Machine-learning estimates, not calculations

When TiS3(001) (P21/m) on Xe(110) (Fm-3m) is calculated with ML-estimated r²SCAN+rVV10, the ideal work of separation is 0.15 J/m².
When ScNi2(100) (Fd-3m) on Au(111) (Fm-3m) is calculated with ML-estimated r²SCAN+rVV10, the ideal work of separation is 3.31 J/m².
We ran ML-estimated r²SCAN+rVV10 on TiN(100) (Fm-3m) on LuPO4(110) (I41/amd) (remark: this method failed a lab check: work of separation) and found that its ideal work of separation is 0.82 J/m².
We ran ML-estimated r²SCAN+rVV10 on Pm-3m NiAl(110) on Fd-3m LiZn(110) and found that its ideal work of separation is 2.38 J/m².